Estimates, from a fitted model

For each compound: ML-estimated melting point T_m [kelvins]; ML-estimated volume per atom [Å³]; ML-estimated thermal conductivity [W/(m K)]; ML-estimated Debye temperature [K]
HoSe$_{0.994}$O$_{0.006}$ | 2424 22.8 18.4 220
PC2Cl9 | 249 26.6 1.36 150
Ca$_3$Fe$_2$BrF$_9$ | 1266 14.85 1.65 370
MoPd$_2$O$_5$ | 1243 13.75 5.2 280
Al$_3$Ru$_7$ | 1987 13.72 15.3 420
PF$_3$ [P6$_3$] | 185 17.79 1.67 160
GeCd$_2$ | 711 22.7 12.1 230
SbAu [P6$_3$/mmc] | 709 23.1 30.3 150
Co$_3$Pd$_2$ | 1576 12.70 87 370
Ce3RuO8 | 2113 13.01 4.19 410
GaBi2Cl9 | 488 29.4 0.53 150
GaMo | 1689 15.17 24.0 410
NaCuSnF$_5$ | 792 14.64 1.08 270
Ca$_2$Ag | 882 31.8 55 210
MnWMoO$_6$ | 1576 11.53 3.91 410
SCoSn | 1203 16.60 4.22 400